ML-r²SCAN+rVV10 gives a (100)-oriented surface of CdSnP$_{14}$ (Pnma) a valence band maximum below the vacuum level of 5.42 eV.